Neural-network predictions for materials that may not exist (not simulated directly).

amorphous Y36Al35Fe29 oxynitride with 18% N; ML-r2SCAN (remark: a learned potential made the glass); ε_s: 14.9
Li2Cd2SbP(0001) surface (#160), from the bulk band edges; ML-HSE06; ionization potential (IP): 3.39 eV
amorphous Ca0.35Al0.29Si0.24Ge0.12O1.5; ML-r2SCAN (remark: a learned potential made the glass); ε_s: 8.7
Ba4SrHf5O15 (#166); ML-HSE06; estimated VBM–CBM gap: 5.28 eV
amorphous Sn0.56B0.44 (ρ = 2.416 g/cm³); ML-r2SCAN+rVV10 (remark: a learned potential made the glass); E-modulus: 92 GPa
Ga4AsP3 (P-43m), (111) surface, from the bulk band edges; ML-r2SCAN+rVV10; ionization potential (IP): 5.22 eV
ThCo (#194), Vac_Co^0, Co-rich; ML-r2SCAN; energy of formation: 1.07 eV
amorphous Sc0.38Nb0.33Ti0.24Al0.05O1.95; ML-r2SCAN+rVV10 (remark: a learned potential made the glass); mass density (ρ): 4.21 g/cm3